Estimates, from a fitted model

Columns: ML-estimated bandgap [electron volts]; ML-estimated polycrystalline Young's modulus [GPa]; ML-estimated total thermal conductivity [W m⁻¹ K⁻¹]
Ge0.93Sn0.07O2 = 4.46 180 19
Ba0.98Al0.02O = 4.19 90 1.7
CdRuClO2 = 1.23 76 2.7
Hf0.95Zr0.05N1.2 = 1.85 350 6.0
NdGdS3 = 2.14 90 1.3
SiSb2Te3 = 0.53 46 0.74
GaSb0.1As0.9 = 1.13 110 14
CsBiTe2 = 0.54 37 0.57
Cs2Zn3S4 = 3.98 46 1.1
LiLaH7Os2 = 1.97 110 3.3
tetragonal Na4Sr0.4Pb0.6Se3 (P4/ncc) = 2.08 39 0.9
Y2MnGa2O7 = 3.51 150 3.8
CeCd2.25Mn0.75P3 = 0.73 80 2.6
Li2Mo2O7 = 3.54 61 2.2
Ta2Mo2O9 = 1.32 260 5.0
Pb2Ru4O11 = 0.35 120 4.9
Rb3KBe2F8 = 9.96 34 1.3
LiFeSbS3 = 1.11 43 1.3
CdS4SiSn = 2.55 43 0.8
Ba4B2TeN4 = 2.63 47 1.9
Al2Bi(AsO4)3 = 4.14 120 2.6
Ba3P2(TeO4)4 = 4.19 60 1.3
Sr2PrNb3Ag2O12 = 3.18 140 1.0
K2Sn2Hg3Te8 = 1.02 23 0.39
Be0.14Mg0.86O = 7.69 300 14
KCu2PRuSe6 = 1.39 40 0.9
Ca3Si0.86Ge0.14O = 0.83 100 1.5
orthorhombic Sn0.89Ge0.11Se (Pnma) = 0.88 42 0.9
NaAlH0.8CCl1.2O5 = 6.32 59 2.2
La2Ce6Sb2S15 = 1.66 80 0.73
Li2EuSnS4 = 2.25 56 1.9
SrPbN2 = 0.98 120 6.2